Properties predicted by machine learning for known or invented materials

silver zinc gallium sulfide (AgZnGaS$_{3}$) in Cm, monoclinic / ML-r²SCAN+rVV10 and r²SCAN / maximum polar-mode LO frequency ω$_{LO}$ 397 cm^-1
cesium calcium indium oxide (CsCaInO$_{3}$) in Cmcm, orthorhombic / ML-DFT (r2SCAN) / m$_{e}$* along c 0.4 m_0